Estimated by a model fitted to DFT

LaS(100)/CaCd₂P₂(101̄1) | surrogate r2SCAN+rVV10 (remark: this method failed a lab check: work of separation) | work per unit area to separate the interface into two free surfaces 1.09 J m-2
R-3m Bi(01-12) on Fm-3m YH2(111) | surrogate r2SCAN+rVV10 | work per unit area to separate the interface into two free surfaces 1.38 J m-2
Co(0001)–Ca-terminated CaSnO₃(010) interface | surrogate r2SCAN+rVV10 (remark: this method failed a lab check: a work of adhesion's change between two substrates) | reversible work per unit area to separate the interface into two free surfaces 1.18 J m-2
hexagonal La(0001)/TaNi₃(100) | surrogate r2SCAN+rVV10 | work per unit area to separate the interface into two free surfaces 3.18 J m-2
Au(001) on WSi2(101) (molybdenum disilicide structure) | surrogate r2SCAN+rVV10 (remark: this method has passed no lab check, and failed one on pairs that react) | reversible work per unit area to separate the interface into two free surfaces 2.83 J m-2
Pnma Cr3C2(101) on Pm-3m ScAl3(100) | surrogate r2SCAN+rVV10 | work per unit area to separate the interface into two free surfaces 3.66 J m-2
Ti₃AlN(110)/ZrOS(110) | surrogate r2SCAN+rVV10 (remark: this method failed a lab check: work of separation) | work per unit area to separate the interface into two free surfaces 2.87 J m-2
I4/mmm La2BiO2(101) on Fm-3m CoSi2(110) | surrogate r2SCAN+rVV10 | work per unit area to separate the interface into two free surfaces 1.64 J m-2
Ti₃InN(110)/YbHg(110) | surrogate r2SCAN+rVV10 | work per unit area to separate the interface into two free surfaces 2.47 J m-2
Pbcn Mo2C(111) on Cmcm CaSO4(010) | surrogate r2SCAN+rVV10 (remark: this method failed a lab check: work of separation) | work per unit area to separate the interface into two free surfaces 0.69 J m-2
P63/mmc SrAgP(10-10) on I41/amd NbBO4(110) | surrogate r2SCAN+rVV10 | work per unit area to separate the interface into two free surfaces 0.48 J m-2
ZrAl₃(001)/Zr₅Te₄(100) | surrogate r2SCAN+rVV10 | work per unit area to separate the interface into two free surfaces 0.87 J m-2
Pnma PdGe(011) on Pnma ZrGe(001) | surrogate r2SCAN+rVV10 | work per unit area to separate the interface into two free surfaces 1.91 J m-2
ThNiSn(110)/Bi₂In₄S₉(001) | surrogate r2SCAN+rVV10 | work per unit area to separate the interface into two free surfaces 1.81 J m-2
PbCl₂(100)/cubic GeTe(100) | surrogate r2SCAN+rVV10 | work per unit area to separate the interface into two free surfaces 0.27 J m-2
AlB2-type YSi₂(101̄1)/Re(0001) | surrogate r2SCAN+rVV10 | work per unit area to separate the interface into two free surfaces 3.6 J m-2
LaMg(110)/Pt₆Si₅(001) | surrogate r2SCAN+rVV10 | work per unit area to separate the interface into two free surfaces 3.36 J m-2
C2/m Nb6C5(110) on I41/amd MoB(001) | surrogate r2SCAN+rVV10 | work per unit area to separate the interface into two free surfaces 3.94 J m-2
rhombohedral GeTe(112̄0)/SrMg₂N₂(101̄1) | surrogate r2SCAN+rVV10 | work per unit area to separate the interface into two free surfaces 0.6 J m-2
Pd(111)–Ti-terminated Ti₂SnC(0001) interface | surrogate r2SCAN+rVV10 (remark: this method has passed no lab check, and failed one on pairs that react) | reversible work per unit area to separate the interface into two free surfaces 5.48 J m-2
Mo₃Ge(100)/ThGe(100) | surrogate r2SCAN+rVV10 | work per unit area to separate the interface into two free surfaces 2.71 J m-2
Pt(110)/WSe₂(0001) | surrogate r2SCAN+rVV10 (remark: this method failed a lab check: work of separation) | work per unit area to separate the interface into two free surfaces 1.49 J m-2
Zr₂Si(001)/NdTe(100) | surrogate r2SCAN+rVV10 | work per unit area to separate the interface into two free surfaces 2.02 J m-2
TaO₂(101)/Th(110) | surrogate r2SCAN+rVV10 | work per unit area to separate the interface into two free surfaces 2.03 J m-2